Approximate values from a learned model for possibly hypothetical materials (not simulated directly)

ML-DFT (r2SCAN) run on trigonal BeAl₄Ga₂S₁₀ [P3̄m1, no. 164] finished: estimated electronic band gap = 1.73 eV
ML-r2SCAN+D4 run on monoclinic Ca₂PdV₂O₈ [P2₁/c, no. 14] finished: estimated electronic band gap = 1.79 eV
ML-DFT (r2SCAN) run on rhombohedral Sc₄Pt₃Ga [R3̄m, no. 166] finished: estimated electronic band gap = 0.00 eV
ML-DFT (r2SCAN) run on La7GdO12 [I212121] finished: estimated electronic band gap = 3.85 eV
ML-r2SCAN+rVV10 run on monoclinic TbInSiO₅ [P2₁/c, no. 14] (remark: 4f levels left out) finished: estimated electronic band gap = 3.76 eV
ML-DFT (r2SCAN) run on Ti4Nb4Ni [I4/mmm] finished: estimated electronic band gap = 0.00 eV
ML-DFT (r2SCAN) run on monoclinic RbSnO₂(SO₄)·3H₂O [P2₁, no. 4] finished: estimated electronic band gap = 4.03 eV
ML-DFT (r2SCAN) run on orthorhombic GeRu₂O₅ [Cmc2₁, no. 36] finished: estimated electronic band gap = 0.00 eV
ML-r2SCAN+rVV10 run on Nd4As3I [Cmmm] (remark: 4f levels left out) finished: estimated electronic band gap = 0.00 eV
ML-DFT (r2SCAN) run on CaZnPt2O6 [Cmmm] finished: estimated electronic band gap = 1.08 eV
ML-r2SCAN+rVV10 run on tetragonal LaGdSe₂Cl₂ [I4̄, no. 82] finished: estimated electronic band gap = 2.24 eV
ML-DFT (r2SCAN) run on orthorhombic Pt₃Ga₂Si₄ [Imm2, no. 44] finished: estimated electronic band gap = 0.00 eV
ML-r2SCANh run on tetragonal Mg₃Hg₁₂SnSe₁₆ [I4̄m2, no. 119] finished: estimated electronic band gap = 0.05 eV
ML-DFT (r2SCAN) run on tetragonal Ni₂SnAsPd₂ [P4/nmm, no. 129] finished: estimated electronic band gap = 0.00 eV
ML-DFT-PBEsol run on rhombohedral Hf₆In₂Hg₄N₅ [R3̄m, no. 166] finished: estimated electronic band gap = 0.00 eV
ML-DFT (r2SCAN) run on cubic Bi₃GaSe [Pm3̄m, no. 221] finished: estimated electronic band gap = 0.00 eV